Ca5OTe4 (P21), (12-1) surface | ML-r2SCAN+rVV10 | ionisation energy 4.78 eV
CoCr2V8 (C2/m, monoclinic) | ML-r2SCAN | incompressibility 180 GPa
cubic SnTe (100)/cubic LiAlGe (110) | ML-r2SCAN+rVV10 with HSE06 band edges | barrier height for holes going from the film to the substrate -0.04 eV
AlC3NSi3 (P3m1, trigonal), substitutional S on the N site | ML-HSE06 (remark: further charges may be stable) | ε(+1/0) − Ev 2.81 eV
CsPdIn2Sn2 (Cmcm) | ML-r2SCAN | formation energy from the elements -0.31 eV per atom
Al23.7Nb11.7O64.7 glass | ML-r2SCAN (remark: a learned potential made the glass) | εs 13.0
Si (110) covered by MoNi4 | ML-r2SCAN | interface energy per unit area -0.77 J m-2
HfN (100) contact to monolayer GeSe | ML-r2SCAN+rVV10 | unrelaxed work of adhesion 1.68 J m-2
AsCuF5 (P-1, triclinic), As vacancy, at the chemical potential limit most favorable to the defect | ML-r2SCAN with HSE06 band edges (remark: further charges may be stable) | formation energy (EF = Eg/2) 2.09 eV
AsMn5 (Cmmm, orthorhombic) | ML-r2SCAN | incompressibility 75 GPa
Hf19La10.2Ti8.7O44.7N17.4 glass | ML-r2SCAN (remark: a learned potential made the glass) | εs 24.5
Ba6In4O15Sc2 (Cc, monoclinic) | ML-r2SCAN | clamped-ion dielectric permittivity ε(∞) 4.20
B-terminated AlB2 (10−14) (aluminium diboride type) with a W (110) overlayer | ML-r2SCAN+rVV10 (remark: this method failed a lab check) | work of separation 4.27 J m-2
O12Sb3Sc5 (I-43m, cubic), oxygen–antimony anti-site defect pair, charge: 0 | ML-r2SCAN | ΔE for site exchange of a nearby atom pair 6.70 eV
amorphous Si79Y17Sc4 oxynitride with 32% N | ML-r2SCAN (remark: a learned potential made the glass) | ΔEf -2.41 eV per atom
zirconium carbide (Fm-3m, cubic), (100)-oriented surface | ML-r2SCAN | r²SCAN adsorption energy of H -0.66 eV